# Neural-network predictions for materials that may not exist

compound, space group, case, functional, remark, result
CrYTeO₆, R3m, -, ML-r2SCAN+U and HSE06, -, static permittivity 11.9
Cmcm ZrSi2(010) on Pnma SrHfO3(010), -, -, ML-r2SCAN+rVV10, this method failed a lab check, work of separation 1.84 J/m²
barium borophosphate (BaBPO₅), P3₂21, -, ML-HSE06, -, estimated band gap 7.50 eV
Cr₄B, R-3m, (10-14) face, ML-r2SCAN, -, work function 4.10 eV
La₂SnBa, P4mm, -, ML-r2SCAN, -, plasma frequency 2.15 eV
BiLiK₂, Cmcm, -, ML-r2SCAN+rVV10, -, hole mass 2.34 m_e
Al₂AgAsSe₂, I-4m2, -, ML-r2SCAN+rVV10, -, mean lattice thermal conductivity with one isotope of each element at 300 K by the Boltzmann equation in r2SCAN 1.98 W/(m K)
Pt₂IrFeSnLi, P-6, -, ML-r2SCAN, -, estimated band gap 0.00 eV
clinopyroxene CaMgGe₂O₆, -, "(010) face, from the bulk band edges", ML-r2SCAN+U, -, ionization energy 7.56 eV
α-bismuth orthoarsenate, -, -, ML-r2SCAN, -, mean lattice thermal conductivity with one isotope of each element at 300 K by the Boltzmann equation in r2SCAN 1.34 W/(m K)
FeNbO4, P2/c, (010) surface, ML-r2SCAN, -, adsorption energy of OH by r2SCAN 1.75 eV
a-GaGeS (atomic ratio Ga:Ge:S = 10:29:61), -, -, an ML model of a learned potential, -, density 3.10 g/cm³